# Surrogate-model predictions (not first-principles results)

When amorphous Si0.87Al0.07Ca0.06O0.89N0.67 is calculated with ML-r2SCAN meta-GGA (remark: a learned potential made the glass), the static dielectric constant is 6.7.
We ran ML-r2SCAN meta-GGA on amorphous Sn15S85 (remark: a learned potential made the glass) and found that its static dielectric constant is 8.